Predictions of a model fitted to DFT for known or invented materials:

Task: estimate the ML-r²SCAN result for Na2PdO3 (C2/m).
Answer: mean lattice thermal conductivity with one isotope of each element at 300 K by the Boltzmann equation in r2SCAN 11.8 W/(m K)

Task: estimate the ML-r2SCAN+rVV10 result for RbCe3Tl2Se6 (Pm-3n, No. 223) (at 300 K).
Answer: isotopically pure lattice thermal conductivity 1.03 W/(m K)

Q: What does ML-r²SCAN give for Cs2Sc2PtF12 (P21) (at 300 K)?
A: The isotopically pure lattice thermal conductivity is 0.70 W/(m K).

Q: What does ML-r²SCAN give for RbInTe2 (I4/mcm)?
A: The mean lattice thermal conductivity with one isotope of each element at 300 K by the Boltzmann equation in r2SCAN is 1.37 W/(m K).

Q: What does ML-r2SCAN+rVV10 give for K4Te15S13 (P2/c, No. 13) (temperature: 300)?
A: The mean lattice thermal conductivity with one isotope of each element at 300 K by the Boltzmann equation in r2SCAN is 0.311 W/(m K).

Task: estimate the ML-r2SCAN+rVV10 result for KNa7I24 (Pnma) (at 300 K).
Answer: isotopically pure lattice thermal conductivity 0.262 W/(m K)

Task: estimate the ML-r2SCAN+U result for NpCo4Ru3F21 (P21) (at 300 K).
Answer: isotopically pure lattice thermal conductivity 2.26 W/(m K)

Task: estimate the ML-r2SCAN+rVV10 result for K2ZrZnCdS5 (Cmcm, No. 63) (at 300 K).
Answer: isotopically pure lattice thermal conductivity 1.34 W/(m K)

Task: estimate the ML-r²SCAN result for BaHgS2 (Pmc21).
Answer: mean lattice thermal conductivity with one isotope of each element at 300 K by the Boltzmann equation in r2SCAN 1.04 W/(m K)

Task: estimate the ML-r²SCAN result for zinc orthostannate (Zn2SnO4) (Cmc2_1, No. 36) (at 300 K).
Answer: isotopically pure lattice thermal conductivity 9.6 W/(m K)

Q: What does ML-r²SCAN give for BeZn2Te3 (Cmc21) (temperature: 300)?
A: The mean lattice thermal conductivity with one isotope of each element at 300 K by the Boltzmann equation in r2SCAN is 15.1 W/(m K).

Task: estimate the ML-r2SCAN+U result for Mn2ZnGaSnO8 (Pnma, No. 62) (at 300 K).
Answer: isotopically pure lattice thermal conductivity 4.0 W/(m K)

Task: estimate the ML-r²SCAN result for LaBiO2I2 (P4mm, No. 99) (at 300 K).
Answer: isotopically pure lattice thermal conductivity 2.64 W/(m K)

Task: estimate the ML-r²SCAN result for Zr2TiGeO8 (P2, No. 3) (at 300 K).
Answer: isotopically pure lattice thermal conductivity 4.5 W/(m K)

Q: What does ML-r²SCAN give for GdZr6MoO16 (C2, No. 5)?
A: The mean lattice thermal conductivity with one isotope of each element at 300 K by the Boltzmann equation in r2SCAN is 3.05 W/(m K).

Q: What does ML-r²SCAN give for Sr3AlAs3 (Pnma, No. 62)?
A: The mean lattice thermal conductivity with one isotope of each element at 300 K by the Boltzmann equation in r2SCAN is 1.90 W/(m K).